* TaRh2B2 (space group Cmc21): ML-r2SCAN root-mean-square Fermi velocity 2.8 ×10⁵ m/s
* TaV2Co12B6 (space group P4/m): ML-r2SCAN root-mean-square Fermi velocity 1.8 ×10⁵ m/s
* SiFePd2 (space group No. 47): ML-r2SCAN root-mean-square Fermi velocity 5.0 ×10⁵ m/s
* Sc2YAl3 (space group No. 123): ML-r2SCAN root-mean-square Fermi velocity 4.8 ×10⁵ m/s
* RhV8 (space group I4/mmm): ML-r2SCAN root-mean-square Fermi velocity 3.5 ×10⁵ m/s
* AlCo5Pt4W (space group No. 156): ML-r2SCAN root-mean-square Fermi velocity 3.8 ×10⁵ m/s
* Dy24Al2In7Ag5 (space group No. 123): ML-r2SCAN root-mean-square Fermi velocity 1.9 ×10⁵ m/s
* Mg4Sc4Si3Au9 (space group No. 67): ML-r2SCAN root-mean-square Fermi velocity 4.7 ×10⁵ m/s
* Ba2Ca6GaZn (space group C2/m): ML-r2SCAN root-mean-square Fermi velocity 2.5 ×10⁵ m/s
* Ti5Nb6CrCo5Ni3 (space group I4/m): ML-r2SCAN root-mean-square Fermi velocity 2.3 ×10⁵ m/s
* TiGe (space group No. 63): ML-r2SCAN root-mean-square Fermi velocity 3.5 ×10⁵ m/s
* Hf4Ni3Pd (space group Pmmm): ML-r2SCAN root-mean-square Fermi velocity 4.2 ×10⁵ m/s
* Ta2MnRe2TcB2 (space group No. 59): ML-r2SCAN root-mean-square Fermi velocity 2.9 ×10⁵ m/s
* BiCu2Al (space group No. 225): ML-r2SCAN root-mean-square Fermi velocity 11 ×10⁵ m/s
* Ti2Co21B6 (space group No. 225): ML-r2SCAN root-mean-square Fermi velocity 1.8 ×10⁵ m/s
* Al5Co (space group No. 12): ML-r2SCAN root-mean-square Fermi velocity 6.6 ×10⁵ m/s
* Mg2Ag2Ga3 (space group No. 12): ML-r2SCAN root-mean-square Fermi velocity 10 ×10⁵ m/s
* Cr3Ga3Si8OsPt9 (space group No. 139): ML-r2SCAN root-mean-square Fermi velocity 4.7 ×10⁵ m/s
* VZn6Ga4Ir4Ru3 (space group R3m): ML-r2SCAN root-mean-square Fermi velocity 4.5 ×10⁵ m/s
* Sr2Zr2O5 (space group Imma): ML-r2SCAN root-mean-square Fermi velocity 2.3 ×10⁵ m/s
* La8Pt5Au (space group No. 82): ML-r2SCAN root-mean-square Fermi velocity 1.8 ×10⁵ m/s
* Tm2CrZrN4 (space group No. 10): ML-r2SCAN root-mean-square Fermi velocity 5.0 ×10⁵ m/s
* SrCaIr2 (space group P4/mmm): ML-r2SCAN root-mean-square Fermi velocity 6.6 ×10⁵ m/s
* CsSn7Se14 (space group No. 147): ML-r²SCAN+rVV10 root-mean-square Fermi velocity 2.6 ×10⁵ m/s